Estimates, from a fitted model

# ML-estimated enthalpy of formation [eV/atom]; ML-estimated atomic volume [Å³]; ML-estimated heat conductivity [W/(m K)]
K3Ta11 | 0.17, 22.8, 18
YRu | -0.36, 19.60, 69
LiP2 | -0.48, 18.10, 3.4
Fe(AsO3)2 | -1.52, 10.10, 8
MgH2WO5 | -2.04, 11.20, 2.5
Ca8P4Br6O17 | -2.93, 15.98, 1.9
Ga2FeCo | -0.23, 12.37, 23
Sr3O4 | -2.72, 16.31, 2.8
Li3SbS4 | -0.99, 21.4, 3.7
MnZn15Cr3O25 | -1.81, 12.30, 3.4
Ho2Co2Au | -0.49, 18.67, 5.2
Dy5Sb3 | -1.11, 27.2, 5.8
Sn3As4 | -0.10, 24.5, 13
ZrSi3 | -0.56, 16.29, 29
AgPb2 | 0.05, 25.4, 25
NiICl | -0.66, 25.2, 2.4
NdPtCl | -1.72, 23.3, 1.5
FeCoO3 | -1.52, 9.50, 11
NbMo2 (Fd-3m, no. 227) | -0.03, 16.66, 44
DyAl6Ni3H27 | -0.09, 8.70, 3.4
Cr3S2Pb2 | -0.44, 19.37, 2.2
AuAs2 | -0.02, 20.1, 15
NbH4BrO4 | -1.52, 12.23, 1.6
CdOsI6 | -0.26, 36.9, 0.67